Rough figures, taken from calculations and perturbed at random

We ran approximate HSE on a lithium interstitial next to a substitutional sulfur impurity at the oxygen site (Li_i–S_O) in monoclinic HfO2 (remark: S_O–Li_i(+7) may not be converged; the host may rearrange around S_O–Li_i(+7); S_O(+8) may not be converged; a level of S_O–Li_i may be missing) and found that its pairing energy for Fermi level at the host's own trapped hole's level (> 0 is attractive) is -1.98 eV.
We ran approximate HSE on a gallium vacancy next to a substitutional calcium impurity at the gallium site (V_Ga–Ca_Ga) in hexagonal GaN (remark: Ca_Ga–v_Ga(+1) can rearrange into a lower defect; the host may rearrange around Ca_Ga–v_Ga(+1); the host may rearrange around Ca_Ga–v_Ga(0); Ca_Ga–v_Ga can rearrange into a lower defect) and found that its (+1/0) donor level above the valence band is 0.98 eV.
We ran approximate HSE on a substitutional titanium impurity at the zirconium site next to a substitutional scandium impurity at the zirconium site (Ti_Zr–Sc_Zr) in monoclinic ZrO2 (remark: the host may rearrange around Sc_Zr–Ti_Zr(+1)) and found that its (+1/0) donor level above the valence band is 0.62 eV.
We ran approximate HSE on interstitial oxygen next to a substitutional aluminum impurity at the gallium site (O_i–Al_Ga) in InGaZnO4 (P2/m) (compositionally ordered alloy) and found that its (0/-2) transition level above the valence band is 2.79 eV.